Machine-learning estimates for real and hypothetical materials

ML-r²SCAN+rVV10 predicts that Cd(0001) on NiGe(210) (MnP structure) (remark: this method failed a lab check) has a work of separation W_sep of 1.46 J/m². ML-r²SCAN+rVV10 gives the interface between CuAu(101) and Ti2N(101) (remark: this method failed a lab check) a work of separation W_sep of 2.89 J/m². ML-r²SCAN+rVV10 gives the interface between Mg(0001) and rock salt-type TaN(001) (remark: this method failed a lab check) a work of separation W_sep of 1.56 J/m². ML-r²SCAN+rVV10 gives the interface between Sn(100) and N-terminated Ta2N(0001) (remark: this method failed a lab check) a work of separation W_sep of 0.94 J/m². ML-r²SCAN+rVV10 predicts that the interface between Ba(110) and LaAlO3(10−10) (remark: this method failed a lab check) has a work of separation W_sep of 1.06 J/m². ML-r²SCAN+rVV10 gives Sn(100) on La-ended La2SiO5(010) (X1 oxyorthosilicate structure) (remark: this method failed a lab check) a work of separation W_sep of 0.60 J/m². ML-r²SCAN+rVV10 gives the interface between Zr(0001) and VC(110) (remark: this method failed a lab check) a work of separation W_sep of 5.38 J/m². ML-r²SCAN+rVV10 gives the interface between Tl(0001) and tetragonal zirconia-type HfO2(101) (remark: this method failed a lab check) a work of separation W_sep of 0.46 J/m². ML-r²SCAN+rVV10 gives the interface between Zn(0001) and KCl(110) (remark: this method failed a lab check) a work of separation W_sep of 0.34 J/m². ML-r²SCAN+rVV10 predicts that the interface between Cr(110) and MoN(0001) (remark: this method failed a lab check) has a work of separation W_sep of 4.65 J/m². ML-r²SCAN+rVV10 gives the interface between Au(001) and Al-terminated Ti2AlN(0001) (remark: this method failed a lab check) a work of separation W_sep of 3.33 J/m². ML-r²SCAN+rVV10 gives the interface between Pd(111) and TiSi(110) (remark: this method failed a lab check) a work of separation W_sep of 4.11 J/m².